Machine-learned estimates follow: all values approximate what the named method would give, and none is a calculation or measurement. Some random noise has been added.

In the ML-r2SCAN description of the Rh(111)/calcite-type CaCO3(10-14) boundary decorated with 2.5e14 atoms/cm² of Cl (remark: not checked against measurements), the work of adhesion (energy per area to part the interface into relaxed surfaces, leaving the impurity where the energy is lower) is about 0.04 J/m2.
ML-HSE06 | monolayer MoSe2 containing the Hf_Mo substitutional defect and vanadium occupying one Mo site as nearest neighbours | binding energy (separated minus paired, all defects neutral) | 0.8 eV
Within ML-HSE06, the pairing energy (isolated neutral defects minus neutral pair, positive if bound) for a vacant lattice site adjacent to substitutional Na on the Si site in Si (Fd-3m) comes to 2.42 eV.
Checked the ML-r2SCAN bulk-to-interface segregation energy for an interface between HfGa3 and Si(110) containing substitutional N on the Si site (remark: an idealized interface) and got -2.75 eV.
Here the relaxed separation energy per unit area for the interface between CuPd(110) and YVO4(100) (zircon structure) containing O at 3/4 monolayer coverage (remark: this method failed a lab check: a work of adhesion's change between two substrates) is given by ML-r2SCAN+rVV10 as 0.5 J/m2.
